Estimates, from a fitted model

For each compound: ML-estimated volume per atom [Å³]; ML-estimated Debye temperature [kelvin]; ML-estimated polycrystalline bulk modulus [GPa]; ML-estimated coefficient of thermal conductivity [W/(m K)]; ML-estimated enthalpy of formation from the elements [eV/at.]
As0.4HgS8Sb3.6 (C2/c, No. 15): 24.3 184 26.1 0.71 -0.25
Pd3Rb: 19.80 206 81 28.7 -0.04
K2InF: 28.6 205 20.7 2.15 -1.4
K0.1Cs0.9Cl: 36.4 165 17.8 0.65 -2.3
LuTmTe3 (Pnma, No. 62): 31.3 180 44.6 0.95 -1.5
SrCuP4Se2O16: 13.09 387 45.3 2.39 -2.1
Pr3Ga5O12 (Ia-3d): 12.32 510 165 6.9 -2.9
Ta14H8N2Se3: 12.79 312 165 14.0 -0.51
NaP5: 22.4 272 19.9 2.82 -0.21
Bi1.94Hg0.06Pt: 25.1 184 105 12.2 -0.25
Ni28Sn11: 13.26 336 163 28.8 -0.23
SiAsS3: 23.3 216 15.1 2.50 -0.50
Y2Sn: 28.2 280 63 3.77 -0.73
Tl0.3Li0.7Cl: 22.4 208 22.9 0.68 -1.7
H6PbC4S4O2: 13.98 204 13.1 1.35 -0.23
Ta2NaPO8 (P2_1/m, No. 11): 13.21 408 88 2.49 -2.8
CeCs0.06Na0.94P2Se6 (P21/c): 26.2 182 28.6 0.91 -1.0
Fe0.325Cr0.975In0.5Cu0.2: 14.68 324 112 5.6 0.04
SrHg4Cd2: 24.5 148 43.9 18.7 -0.26
LiH3NAsO3: 10.45 359 25.6 1.30 -1.1
Br2O12Ti4Zn: 13.80 391 77 1.89 -2.2
TaAsO5: 14.56 373 67 5.9 -2.3
Na2BaC2O6: 13.11 335 44.7 1.44 -2.2
Cu16Mn6As7: 14.01 247 92 7.4 -0.14